Estimates, from a fitted model

For comparison, Sr7Cu44P23 has an ML-estimated average atomic volume of 15.12 Å³.